Estimates, from a fitted model

Each compound, then its ML-estimated band gap [eV]
Rb5Hg2F4Br5 (I4/mcm, no. 140), 3.40
Cs9Bi13Se24, 0.82
Au4CSF6, 2.67
Tl2Cu1.8Ag0.2SnS4, 1.41
RbLuZnSe3, 2.54
K2SrGeGa2S7, 3.20
Cu3Cd2Cr3S8, 1.43
RbZn2BBr0.1Cl1.9O3, 6.29
K2ZnSn3Se8, 1.99
Cu2V2S0.08O6.92 (C2/c, no. 15), 2.13
Gd3Mn0.2W0.8Cl3O6, 3.14
SrMgZnN2, 2.17
Al0.55Cd0.45Sb0.45Te0.55, 1.83
Li2Zr0.99Ir0.01TeO6, 3.74
Cs3MnGaTe4, 2.04
Zr0.01Ti0.99O2, 3.17
Fe0.828Mg0.092Cr2S4, 1.02
Rb3AlP2, 1.58
KMg4Ta3O12, 4.78
Mg5Zn4Te3O18, 4.08
K3Ag9(PS4)4, 2.70
EuLa2Ti3O10, 2.38
Ba2ZnGe2Se6O, 2.41
Sb2S2.68Se0.32, 1.51